Surrogate-model predictions

* 2H-molybdenum disulphide, copper dopant on a molybdenum site complexed with a selenium dopant on a sulfur site: estimated hybrid DFT (HSE06) (remark: shallow levels aren't counted) (0/-) acceptor level above the valence band 0.27 eV
* ferroelectric orthorhombic hafnia, lanthanum dopant on a hafnium site complexed with a tin dopant on a hafnium site: surrogate hybrid DFT (HSE06) complex binding energy (La_Hf^0 + Sn_Hf^0 ⇌ (La_Hf–Sn_Hf)^0, energy cost of separating the pair) 0.25 eV
* alpha-tin monoxide [P4/nmm], fluorine interstitial complexed with the lithium interstitial: ML-predicted hybrid DFT (HSE06) complex binding energy (neutral pair from neutral constituents, energy cost of separating the pair) 1.11 eV
* CuAu-I ordered In0.5Ga0.5As [P-4m2], calcium dopant on an indium site complexed with a germanium dopant on a gallium site, alloy in an ordered configuration: ML-estimated hybrid DFT (HSE06) complex binding energy (Fermi level in the middle of the gap, energy cost of separating the pair) 0.27 eV
* wurtzite gallium nitride, arsenic dopant on a nitrogen site complexed with the fluorine interstitial: ML-hybrid DFT (HSE06) complex binding energy (As_N^0 + F_i^+ ⇌ (As_N–F_i)^+, energy cost of separating the pair) 1.21 eV
* wurtzite ZnO [P63mc], Br on O's site next to N on O's site: surrogate hybrid DFT (HSE06) complex binding energy (Fermi level at the conduction band minimum, energy cost of separating the pair) 0.51 eV
* zinc-blende AlAs [F-43m], vacancy of Al next to a vacancy of Al: ML-estimated hybrid DFT (HSE06) complex binding energy (V_Al^- + V_Al^0 ⇌ (V_Al–V_Al)^-, energy cost of separating the pair) 0.96 eV
* corundum (aluminum oxide), carbon dopant on an oxygen site complexed with the fluorine interstitial: estimated hybrid DFT (HSE06) complex binding energy (C_O^3+ + F_i^- ⇌ (C_O–F_i)^2+, energy cost of separating the pair) 3.34 eV
* IGZO [P2/m], beryllium dopant on a gallium site complexed with a nitrogen dopant on an oxygen site, alloy in an ordered configuration: ML-predicted hybrid DFT (HSE06) (remark: shallow levels aren't counted) (4+/3+) transition level above the valence band 0.9 eV
* 2H-WSe2 [P63/mmc], Cl on Se's site next to Ti on W's site: ML-estimated hybrid DFT (HSE06) (remark: shallow levels aren't counted) (0/-) acceptor level above the valence band 0.25 eV
* zinc blende boron arsenide, antisite boron on the arsenic sublattice complexed with a barium dopant on a boron site: surrogate hybrid DFT (HSE06) complex binding energy (neutral pair from neutral constituents, energy cost of separating the pair) 2.54 eV
* β-Ga2O3 [C2/m], La on Ga's site next to a vacancy of Ga: estimated hybrid DFT (HSE06) complex binding energy (La_Ga^0 + V_Ga^+ ⇌ (La_Ga–V_Ga)^+, energy cost of separating the pair) 0.94 eV
* zinc-blende SiGe [F-43m], Bi on Ge's site next to O on Si's site, an ordered alloy: ML-predicted hybrid DFT (HSE06) complex binding energy (Bi_Ge^+ + O_Si^2- ⇌ (Bi_Ge–O_Si)^-, energy cost of separating the pair) 1.74 eV
* zinc blende indium phosphide [F-43m], sodium dopant on an indium site complexed with a tin dopant on an indium site: ML-predicted hybrid DFT (HSE06) complex binding energy (Na_In^2- + Sn_In^+ ⇌ (Na_In–Sn_In)^-, energy cost of separating the pair) 0.61 eV
* 4H-silicon carbide, antisite carbon on the silicon sublattice complexed with a chromium dopant on a silicon site: surrogate hybrid DFT (HSE06) complex binding energy (C_Si^0 + Cr_Si^- ⇌ (C_Si–Cr_Si)^-, energy cost of separating the pair) 0.29 eV
* α-quartz silica, fluorine dopant on an oxygen site complexed with a niobium dopant on a silicon site: estimated hybrid DFT (HSE06) complex binding energy (F_O^+ + Nb_Si^0 ⇌ (F_O–Nb_Si)^+, energy cost of separating the pair) 0.95 eV
* zinc blende ZnSe, hydrogen interstitial complexed with the sodium interstitial: ML-estimated hybrid DFT (HSE06) complex binding energy (H_i^- + Na_i^+ ⇌ (H_i–Na_i)^0, energy cost of separating the pair) 0.76 eV
* hexagonal lanthana, carbon dopant on an oxygen site complexed with the nickel interstitial: estimated hybrid DFT (HSE06) (remark: shallow levels aren't counted) (2+/+) double donor level above the valence band 2.93 eV
* cubic yttria, carbon dopant on an oxygen site complexed with a phosphorus dopant on an yttrium site: estimated hybrid DFT (HSE06) complex binding energy (C_O^0 + P_Y^2+ ⇌ (C_O–P_Y)^2+, energy cost of separating the pair) 2.65 eV
* cubic gallium arsenide, boron dopant on a gallium site complexed with a sulfur dopant on an arsenic site: surrogate hybrid DFT (HSE06) complex binding energy (B_Ga^0 + S_As^+ ⇌ (B_Ga–S_As)^+, energy cost of separating the pair) -0.27 eV
* ordered ferroelectric Hf0.5Zr0.5O2, gallium hopping between interstitial positions, -1 charge state: ML-hybrid DFT (HSE06) migration barrier 1.05 eV
* Ir [Fm-3m], Fe migration by the vacancy mechanism, fcc, on Ir's site, paired with a vacancy of Ir: ML-DFT (r2SCAN) migration barrier 2.4 eV
* Si2N2O [Cmc21], Al on Si's site next to Ti on Si's site: ML-hybrid DFT (HSE06) (remark: shallow levels aren't counted) (+/0) donor level below the conduction band 6.51 eV
* diamond-cubic carbon, vacancy-assisted diffusion of substitutional nickel on carbon sites, -2 charge state: ML-estimated DFT (r2SCAN) migration barrier 6.74 eV
* w-aluminum nitride, magnesium dopant on an aluminum site complexed with the sodium interstitial: ML-predicted hybrid DFT (HSE06) complex binding energy (neutral pair from neutral constituents, energy cost of separating the pair) 5.7 eV
* ZrSiO4 [I41/amd], Cl migration by the interstitial mechanism, zircon-type, charge +3: estimated DFT (r2SCAN) migration barrier 1.18 eV
* fluorite-type calcium fluoride, silicon hopping between interstitial positions, neutral: ML-estimated DFT (r2SCAN) migration barrier 0.89 eV
* ceria (cerium dioxide) [Fm-3m], nitrogen dopant on an oxygen site complexed with a tungsten dopant on a cerium site: ML-estimated hybrid DFT (HSE06) (remark: shallow levels aren't counted) (0/-) acceptor level above the valence band 3.25 eV
* beta-silicon nitride, carbon dopant on a silicon site complexed with the beryllium interstitial: surrogate hybrid DFT (HSE06) complex binding energy (neutral pair from neutral constituents, energy cost of separating the pair) 3.46 eV
* monoclinic zirconium dioxide, gallium dopant on a zirconium site complexed with the cobalt interstitial: ML-hybrid DFT (HSE06) complex binding energy (Fermi level in the middle of the gap, energy cost of separating the pair) 1.1 eV
* α-quartz germania [P3121], phosphorus dopant on a germanium site complexed with the manganese interstitial: ML-estimated hybrid DFT (HSE06) complex binding energy (P_Ge^+ + Mn_i^0 ⇌ (P_Ge–Mn_i)^+, energy cost of separating the pair) 0.58 eV
* Rh [Fm-3m], He migration by the interstitial mechanism, fcc: surrogate DFT (r2SCAN) migration barrier 0.37 eV